intermetallic SrCaSn18Pt2 (P-6m2, hexagonal) | ML-r2SCAN meta-GGA | zero-point vibrational energy: 17.7 meV/atom
NaLi2H6N3 (P4/nbm) | ML-r²SCAN+rVV10 | zero-point vibrational energy: 180 meV/atom
iron osmium arsenide FeOsAs (P4/nmm, tetragonal) | ML-r2SCAN meta-GGA | zero-point vibrational energy: 31.8 meV/atom
cadmium palladium oxide Cd2PdO4 (P4122, tetragonal) | ML-r2SCAN meta-GGA | zero-point vibrational energy: 60.5 meV/atom